Surrogate-model predictions

m-HfO$_2$, P–B defect pair (P$_\text{Hf}$–B$_\text{Hf}$) | ML-estimated HSE06 | complex binding energy (B$_\text{Hf}$[2-] + P$_\text{Hf}$[3-] → (B$_\text{Hf}$-P$_\text{Hf}$)[5-], positive if bound): -0.08 eV
zinc-blende GaSb, diffusion of interstitial Mn, q = +1 | ML-r2SCAN | migration barrier: 0.41 eV
wurtzite ZnO in P63mc, P on O's site next to S on O's site | estimated HSE06 (remark: shallow levels aren't counted) | (+/3+) defect level above the top of the valence band: 0.45 eV
2H-AlN, Sn–As defect pair (Sn$_\text{Al}$–As$_\text{N}$) | ML-HSE06 | complex binding energy (As$_\text{N}$[0] + Sn$_\text{Al}$[-] → (As$_\text{N}$-Sn$_\text{Al}$)[-], positive if bound): 0.69 eV